{"compound": "monoclinic RhOF", "space_group": "No. 14", "system": "Ir_Rh", "method": "ML-HSE", "remark": "further charges may be stable", "acceptor level (-1/0) above Ev [eV]": 1.8}
{"compound": "hexagonal CaCuAs", "space_group": "No. 194", "system": "Ge_As", "method": "ML-r2SCAN with HSE06 band edges", "remark": "further charges may be stable", "acceptor level (-1/0) above Ev [eV]": 0.0}
{"compound": "MgSnN2", "space_group": "I-42d", "system": "Cr on Mg's site", "method": "ML-DD-RSH-CAM", "remark": "further charges may be stable", "acceptor level (-1/0) above Ev [eV]": 2.9}
{"compound": "Cu2CdGeTe2Se2", "space_group": "C2", "system": "N on Te's site", "method": "ML-DD-RSH-CAM", "remark": "further charges may be stable", "acceptor level (-1/0) above Ev [eV]": 0.1}
{"compound": "tetragonal Cu2MgSnSe4", "space_group": "No. 121", "system": "Fe_Mg", "method": "ML-HSE", "remark": "further charges may be stable", "acceptor level (-1/0) above Ev [eV]": 1.3}
{"compound": "AgPS", "space_group": "Pnma", "system": "N on S's site", "method": "ML-r2SCAN with HSE06 band edges", "remark": "further charges may be stable", "acceptor level (-1/0) above Ev [eV]": 0.1}
{"compound": "rhombohedral InGaP2", "space_group": "No. 160", "system": "Fe_Ga", "method": "ML-r2SCAN with HSE06 band edges", "remark": "further charges may be stable", "acceptor level (-1/0) above Ev [eV]": 0.7}
{"compound": "monoclinic Be4Si4Sb3AsP4", "space_group": "No. 14", "system": "P_i", "method": "ML-HSE", "remark": "further charges may be stable", "acceptor level (-1/0) above Ev [eV]": 0.6}